# Machine-learning estimates (not first-principles results)

NaYS<sub>2</sub>(10-14)/PdSe<sub>2</sub>(001) was studied in ML-r²SCAN+rVV10 with HSE06 band edges, where its valence band offset E<sub>v</sub>(NaYS<sub>2</sub>) − E<sub>v</sub>(PdSe<sub>2</sub>) equals -0.88 eV.